Estimates, from a fitted model

Each compound, then its ML-estimated energy gap [electron volts]
Li2Ga2HfS6 [Fdd2]: 2.92
Rb1.9Cs0.1AgAsS4: 2.17
Ce(InTe2)3: 0.67
AlSmMg2Te5: 1.49
Cs3Sb2Br4.6I4.4: 2.18
Ag0.03Na0.97ScTe2: 1.34
Tl2GeSe2: 0.89
Cd0.15Zn0.85Br2: 4.70
In2Cu2GeTe6: 0.79
Mg0.8Cd0.2Se: 3.30
ZnRb2Ge3S8: 3.23
AlZn0.06W0.94O4: 2.54
MoCoKH2O5 [Pmn2_1, no. 31]: 2.36
Ga5C3N: 1.57
CsI3Te: 1.40
V3FeGa2O12: 2.11
Cu1.8Te0.9Se0.1: 1.09
TiRh2Sr2SiC2O12 [P-1, no. 2]: 2.31
CdAg2GeTe4: 0.73
Tm0.4Y0.6H2.9: 2.45
FeTlSSe: 0.68
MgLaAsSe [P4/nmm, no. 129]: 1.55
Cu2N0.04O0.96 [Pn-3m]: 2.26
Mo2Cs2Se2O11: 3.39